Neural-network predictions for real and hypothetical materials

| Formula | Space group | Theory | Longitudinal sound speed [km/s] |
|---|---|---|---|
| Ca6Zn8Ir3Pd | Cmce | ML-r²SCAN | 3.91 |
| niobium sulfide Nb5S2 | I4/mmm | ML-r2SCAN+rVV10 | 4.79 |
| magnesium cobalt nitride MgCoN | P42/mmc | ML-r²SCAN | 7.17 |
| Sc2Ru5Si4 | Fmmm | ML-r²SCAN | 6.40 |
| Ti4Ga2BN | P-3m1 | ML-r²SCAN | 7.37 |
| Y24Co12PdAu | R3m | ML-r²SCAN | 3.75 |
| GeIrN5 | P4/mmm | ML-r²SCAN | 6.38 |
| La-Cu-Ag compound La4Cu3Ag | Pmm2 | ML-r²SCAN | 3.03 |